Machine-learning estimates, not calculations

ZrSiO4 in I41/amd, Ta on Si's site next to interstitial C by ML-estimated DFT-HSE06 (remark: shallow levels aren't counted) => transition level above valence band (-1/-2) 6.04 eV
HfSiO4 in I41/amd, C on O's site next to Cd on Hf's site by ML-DFT-HSE06 (remark: shallow levels aren't counted) => transition level above valence band (+4/+2) 1.73 eV
polar orthorhombic hafnium oxide in Pca2₁, substitutional Li on the Hf site adjacent to substitutional Al on the Hf site by ML-DFT-HSE06 (remark: shallow levels aren't counted) => transition level above valence band (-1/-2) 1.44 eV
alpha-Al2O3 in R-3c, Si on Al's site next to interstitial Li by surrogate DFT-HSE06 (remark: shallow levels aren't counted) => transition level above valence band (+2/0) 6.12 eV
cubic calcium fluoride, interstitial H adjacent to substitutional Se on the F site by surrogate DFT-HSE06 (remark: shallow levels aren't counted) => transition level above valence band (0/-2) 7.31 eV
CuAu-I ordered In₀.₅Ga₀.₅As, substitutional N on the As site adjacent to substitutional Li on the In site, ordered mixed crystal by ML-predicted DFT-HSE06 (remark: shallow levels aren't counted) => transition level above valence band (-1/-2) 0.18 eV
tetragonal strontium titanate, substitutional Sc on the Ti site adjacent to substitutional Ag on the Sr site by surrogate DFT-HSE06 (remark: shallow levels aren't counted) => transition level above valence band (-1/-2) 0.76 eV
hexagonal La2O3 in P-3m1, Nb on La's site next to S on O's site by surrogate DFT-HSE06 (remark: shallow levels aren't counted) => transition level above valence band (+6/+4) 1.26 eV
HfZrO4 in Pc, S on O's site next to W on Hf's site, an ordered alloy by estimated DFT-HSE06 (remark: shallow levels aren't counted) => transition level above valence band (+1/0) 3.48 eV
MgO in Fm-3m, Re on Mg's site next to Sc on Mg's site by estimated DFT-HSE06 (remark: shallow levels aren't counted) => transition level above valence band (-1/-2) 6.45 eV
wurtzite gallium nitride in P6₃mc, Ga self-interstitial adjacent to the Ga self-interstitial by surrogate DFT-HSE06 (remark: shallow levels aren't counted) => transition level above valence band (+1/0) 2.83 eV
anatase (titanium dioxide), substitutional Ta on the Ti site adjacent to substitutional Ga on the Ti site by ML-DFT-HSE06 (remark: shallow levels aren't counted) => transition level above valence band (+2/+1) 0.56 eV
rhombohedral LaAlO3 in R-3c, As on Al's site next to Zn on La's site by ML-predicted DFT-HSE06 (remark: shallow levels aren't counted) => transition level above valence band (+2/+1) 0.28 eV
IGZO in P2/m, substitutional Re on the Zn site adjacent to substitutional Nb on the Zn site, ordered mixed crystal by ML-estimated DFT-HSE06 (remark: shallow levels aren't counted) => transition level above valence band (+3/+2) 2.28 eV
4H-silicon carbide, Si-on-C antisite defect adjacent to substitutional Ag on the Si site by ML-estimated DFT-HSE06 (remark: shallow levels aren't counted) => transition level above valence band (0/-1) 1.14 eV
2H-molybdenum disulfide, substitutional Ca on the Mo site adjacent to substitutional Al on the Mo site by ML-DFT-HSE06 (remark: shallow levels aren't counted) => transition level above valence band (-1/-2) 0.57 eV
beta-gallium oxide, interstitial N adjacent to substitutional Sn on the Ga site by ML-DFT-HSE06 (remark: shallow levels aren't counted) => transition level above valence band (+3/+2) 0.86 eV
α-beryllium oxide, interstitial Cu adjacent to substitutional Cl on the O site by estimated DFT-HSE06 (remark: shallow levels aren't counted) => transition level above valence band (+2/0) 6.32 eV
beta-silicon nitride, substitutional Ti on the Si site adjacent to substitutional Ga on the Si site by estimated DFT-HSE06 (remark: shallow levels aren't counted) => transition level above valence band (-1/-2) 4.27 eV
cubic gallium arsenide, interstitial Co adjacent to substitutional S on the As site by ML-predicted DFT-HSE06 (remark: shallow levels aren't counted) => transition level above valence band (+2/0) 1.15 eV
bixbyite indium oxide, substitutional Mo on the In site adjacent to substitutional La on the In site by surrogate DFT-HSE06 (remark: shallow levels aren't counted) => transition level above valence band (+3/+2) 1.64 eV
hexagonal boron nitride, substitutional P on the B site adjacent to substitutional Mo on the B site by estimated DFT-HSE06 (remark: shallow levels aren't counted) => transition level above valence band (+2/+1) 2.34 eV
monoclinic ZrO2 in P21/c, S on O's site next to interstitial Co by ML-DFT-HSE06 (remark: shallow levels aren't counted) => transition level above valence band (+6/+5) 0.98 eV
zinc-blende ZnS in F-43m, N on S's site next to interstitial Ni by ML-estimated DFT-HSE06 (remark: shallow levels aren't counted) => transition level above valence band (0/-1) 2.01 eV
quartz (silica) in P3₂21, substitutional Ca on the Si site adjacent to substitutional As on the Si site by ML-DFT-HSE06 (remark: shallow levels aren't counted) => transition level above valence band (+1/0) 1.57 eV
cubic aluminum arsenide, interstitial Ni adjacent to substitutional Te on the As site by surrogate DFT-HSE06 (remark: shallow levels aren't counted) => transition level above valence band (+2/+1) 0.07 eV
w-aluminum nitride, substitutional Ti on the Al site adjacent to substitutional P on the Al site by surrogate DFT-HSE06 (remark: shallow levels aren't counted) => transition level above valence band (0/-1) 4.76 eV
cubic ceria, interstitial C adjacent to a Ce vacancy defect by ML-predicted DFT-HSE06 (remark: shallow levels aren't counted) => transition level above valence band (+3/+2) 0.61 eV
Si2N2O in Cmc21, Ge on Si's site next to Re on Si's site by estimated DFT-HSE06 (remark: shallow levels aren't counted) => transition level above valence band (+2/+1) 0.9 eV
cubic scandium oxide, substitutional Zr on the Sc site adjacent to substitutional B on the Sc site by ML-DFT-HSE06 (remark: shallow levels aren't counted) => transition level above valence band (+2/+1) 0.48 eV
cubic gallium phosphide, interstitial Be adjacent to a P vacancy defect by ML-DFT-HSE06 (remark: shallow levels aren't counted) => transition level above valence band (+3/+1) 0.22 eV